Estimated by a model fitted to DFT

C on O's site next to Ni on Hf's site in baddeleyite-type HfO2 was studied in ML-estimated HSE06, where its binding energy (positive if they attract) (between neutral defects) equals 5.72 eV.